Rough figures, taken from calculations and perturbed at random.

For the complex binding energy (energy cost of separating the pair) for neutral defects of In on Si's site next to a vacancy of Si in diamond cubic Si (Fd-3m), approximate HSE06 hybrid DFT yields 2.17 eV.
If approximate HSE06 hybrid DFT is used for the Y–Hf complex (Y_Al–Hf_Al) in wurtzite AlN (P63mc), the resulting complex binding energy (energy cost of separating the pair) for neutral defects is 0.5 eV.
The short answer is that the approximate HSE06 hybrid DFT complex binding energy (energy cost of separating the pair) for neutral defects for the Si–Al complex (Si_C–Al_Si) in 4H-SiC is 1.06 eV.
The value we adopt for the approximate HSE06 hybrid DFT complex binding energy (energy cost of separating the pair) for neutral defects of the Mg–F complex (Mg_Zn–F_O) in B4 ZnO is -0.03 eV.
Entry for the C–Al complex (C_Si–Al_Si) in diamond cubic Si (Fd-3m): approximate HSE06 hybrid DFT complex binding energy (energy cost of separating the pair) for neutral defects = 0.81 eV.
Approximate HSE06 hybrid DFT | the N–La complex (N_O–La_Hf) in m-HfO2 (remark: La_Hf–N_O(0) has rearranged away from the named sites; the host may rearrange around La_Hf–N_O(0)) | complex binding energy (energy cost of separating the pair) for neutral defects | about 2.1 eV
The entry for the C–B complex (C_Si–B_Si) in diamond cubic Si records the approximate HSE06 hybrid DFT complex binding energy (energy cost of separating the pair) for neutral defects as -0.88 eV.
Note that the approximate HSE06 hybrid DFT complex binding energy (energy cost of separating the pair) for neutral defects for the Re–O complex (Re_W–O_S) in 2H-WS2 (P63/mmc) (remark: the donor level of Re_W is probably too deep) is -0.26 eV.
Approximate HSE06 hybrid DFT predicts the complex binding energy (energy cost of separating the pair) for neutral defects for Ga on Zn's site next to N on O's site in InGaZnO4 (P2/m, an ordered alloy) to be 1.31 eV.
